# Predictions of a model fitted to DFT for real and hypothetical materials

With ML-r2SCAN+rVV10 with HSE06 band edges, we obtain for orthorhombic Nb2B3(010)/trigonal SrSb2O6(10-11) (remark: this method failed a lab check) an electron barrier of 0.4 eV.

Calculations on Ca4Ag2Ge (calcium silver germanide) (R-3m, #166) with ML-r2SCAN, from the Fermi surface yield a mean plasma frequency of 2.9 eV.